{"formula": "LiCaUF8", "sg": "No. 82", "xc": "ML-r2SCAN+U and HSE06", "static k value": 9.0}
{"formula": "Sc3Au3C2O5", "sg": "P63/mmc", "xc": "ML-DFT (r2SCAN)", "static k value": 16.2}
{"formula": "RbLi2BO3", "sg": "Pmmn", "xc": "ML-DFT (r2SCAN)", "static k value": 7.3}
{"formula": "RaGaAlSe4", "sg": "No. 125", "xc": "ML-r2SCAN and r2SCAN+rVV10", "static k value": 8.4}
{"formula": "Sc5TlS8", "sg": "No. 82", "xc": "ML-DFT (r2SCAN)", "static k value": 31.1}
{"formula": "CrTiV2O10", "sg": "No. 115", "xc": "ML-DFT (r2SCAN)", "static k value": 31.4}
{"formula": "Be2Ge2SbAs3", "sg": "C2", "xc": "ML-r2SCANh", "static k value": 12.3}
{"formula": "Co2MgO3", "sg": "Pmmn", "xc": "ML-r2SCAN+U+rVV10", "static k value": 12.5}
{"formula": "BiCdVO5", "sg": "No. 14", "xc": "ML-DFT (r2SCAN)", "static k value": 17.2}
{"formula": "Rb2CuO2", "sg": "Immm", "xc": "ML-r2SCAN and HSE06", "static k value": 7.4}
{"formula": "Gd2Co(SeO4)2(TeO3)2", "sg": "No. 115", "xc": "ML-r2SCAN+U and HSE06", "static k value": 9.2}
{"formula": "Cs2Ti2O5", "sg": "No. 12", "xc": "ML-r2SCAN+U+rVV10, with HSE06's ε∞", "static k value": 12.5}
{"formula": "GeP4SO15", "sg": "No. 156", "xc": "ML-DFT (r2SCAN)", "static k value": 5.75}
{"formula": "PuH2CP2O6", "sg": "No. 12", "xc": "ML-DFT (r2SCAN)", "static k value": 7.7}
{"formula": "KGeP4O12", "sg": "No. 12", "xc": "ML-r2SCAN+U and HSE06", "static k value": 6.8}
{"formula": "Mg(N3)2", "sg": "No. 70", "xc": "ML-r2SCANh", "static k value": 5.42}
{"formula": "Rb2S2", "sg": "No. 189", "xc": "ML-r2SCAN and r2SCAN+rVV10", "static k value": 5.07}
{"formula": "Sr2MgTiO5", "sg": "No. 46", "xc": "ML-r2SCAN+U", "static k value": 26.9}
{"formula": "BaFe2Ti2O8", "sg": "No. 147", "xc": "ML-DFT (r2SCAN)", "static k value": 9.5}
{"formula": "BaGeOS", "sg": "No. 63", "xc": "ML-r2SCAN and HSE06", "static k value": 16.2}
{"formula": "CuNi2(PO4)2", "sg": "No. 14", "xc": "ML-r2SCAN+U and HSE06", "static k value": 6.6}
{"formula": "BaReSbO7", "sg": "No. 198", "xc": "ML-DFT (r2SCAN)", "static k value": 9.4}
{"formula": "PtP2", "sg": "No. 205", "xc": "ML-DFT (r2SCAN)", "static k value": 19.9}
{"formula": "Ca4CrIrNb2O12", "sg": "No. 2", "xc": "ML-r2SCAN+U, with HSE06's ε∞", "static k value": 27.3}
{"formula": "Cs2AgGe3Sb", "sg": "No. 198", "xc": "ML-DFT (r2SCAN)", "static k value": 13.5}
{"formula": "C7H6O3S", "sg": "No. 14", "xc": "ML-DFT (r2SCAN)", "static k value": 4.15}
{"formula": "SnSO4", "sg": "No. 15", "xc": "ML-DFT (r2SCAN)", "static k value": 25.5}
{"formula": "LiTl2PaSe4", "sg": "No. 10", "xc": "ML-r2SCAN and r2SCAN+rVV10", "static k value": 26.6}
{"formula": "UOF", "sg": "No. 129", "xc": "ML-r2SCAN and HSE06", "static k value": 15.1}
{"formula": "Ac2HfThN2O4", "sg": "No. 164", "xc": "ML-PBEsol+U", "static k value": 41.1}
{"formula": "Na3GeTe3", "sg": "No. 12", "xc": "ML-r2SCAN and r2SCAN+rVV10", "static k value": 11.5}
{"formula": "YScFeMoO6", "sg": "No. 1", "xc": "ML-r2SCAN+U and HSE06", "static k value": 20.9}